Surrogate-model predictions

With ML-estimated r²SCAN+rVV10, we obtain for Pm-3m Sc3InN(100) on P63/mmc Nb4AlC3(0001) a work of separation per unit area of 2.99 J/m².
Calculations on a hexagonal Ti3Se4(10-10)/cubic TiCoSb(110) stack with ML-estimated r²SCAN+rVV10 (remark: this method failed a lab check: work of separation) yield a work of separation per unit area of 1.53 J/m².